Compound  Theory  Result
P-31m BaSb2O6(10-11) on I41/amd TiO2(101)  ML-r2SCAN+rVV10 with HSE06 band edges  hole barrier from BaSb2O6 into TiO2 -0.55 eV
hexagonal GaN (10-10)/orthorhombic Ca3AsN (110) heterojunction  ML-r2SCAN+rVV10 with HSE06 band edges  hole barrier from GaN into Ca3AsN -2.15 eV